{"compound": "bilayer AsI3", "method": "ML-r2SCAN+rVV10", "remark": "this method failed a lab check", "work of separation [J m-2]": 0.209}
{"compound": "amorphous As77La16Y7 oxynitride with 9% N", "method": "ML-DFT-HSE06", "remark": "a learned potential made the glass", "estimated energy gap including band tails [eV]": 4.13}
{"compound": "film of PdSi(011) on WS2(0001)", "method": "ML-r2SCAN+rVV10 with HSE06 band edges", "remark": "this method failed a lab check", "electron barrier height [eV]": 0.54}
{"compound": "ZrTa2Pt9", "space_group": "R-3m", "method": "ML-DFT-r2SCAN", "estimated E_gap [eV]": 0.00}
{"compound": "non-crystalline Ta–Se (44 at.% Ta and 56 at.% Se)", "method": "ML-r2SCAN with HSE06's shift", "remark": "a learned potential made the glass; this method failed a lab check", "estimated Tauc gap energy E_T [eV]": 2.26}
{"compound": "Ta2CrAl2", "space_group": "P4/mbm", "method": "ML-DFT-r2SCAN", "estimated E_gap [eV]": 0.00}
{"compound": "monoclinic TlAgMgCdSe4", "space_group": "Pc", "method": "ML-DFT-r2SCAN", "effective mass of a hole (m*_h) [m0]": 1.01}
{"compound": "trigonal Pd4SbTe6I", "space_group": "P3m1", "method": "ML-r2SCAN+rVV10", "formation energy per atom [eV/atom]": -0.32}
{"compound": "orthorhombic Ca2YGa6Cu4Ir", "space_group": "Cmmm", "system": "(201) face", "method": "ML-DFT-r2SCAN", "surface energy γ [J m-2]": 1.16}
{"compound": "1L-h-BN/NbSe2", "method": "ML-r2SCAN+rVV10", "work per unit area to rigidly separate the interface [J m-2]": 0.27}
{"compound": "wurtz-stannite Ag2CdGeS4", "system": "substitutional N on the S site (N_S), growth conditions giving the lowest defect formation energy", "method": "ML-r2SCAN with HSE06 band edges", "remark": "further charges may be stable", "formation energy ΔE_f with the Fermi level at the center of the bandgap [eV]": 2.98}
{"compound": "a-Fe–Ti–Zr–Si (52 at.% Fe, 14 at.% Ti, 4 at.% Zr and 30 at.% Si)", "method": "ML-DFT-r2SCAN", "remark": "a learned potential made the glass", "formation energy per atom [eV/atom]": -0.24}
{"compound": "BiSbSe3", "space_group": "Pnma", "system": "C on Bi's site, in the growth that favours it most", "method": "ML-r2SCAN+rVV10 with HSE06 band edges", "remark": "further charges may be stable", "formation energy ΔE_f with the Fermi level at the center of the bandgap [eV]": 2.76}
{"compound": "largely disordered Ba3Ir/a-ZrO2, interfacial oxygen 7 nm⁻²", "method": "ML-DFT-r2SCAN", "remark": "a learned potential made the glass; this method failed a lab check", "WF_eff [eV]": 3.46}
{"compound": "P6222 NbSi2(0001) on Fm-3m Rb2Te(111)", "method": "ML-r2SCAN+rVV10 with HSE06 band edges", "remark": "this method failed a lab check", "electron barrier height [eV]": 0.34}
{"compound": "amorphous Hf64Mo36 oxide", "method": "ML-r2SCAN+rVV10", "remark": "a learned potential made the glass", "Young's modulus (Y) [GPa]": 96}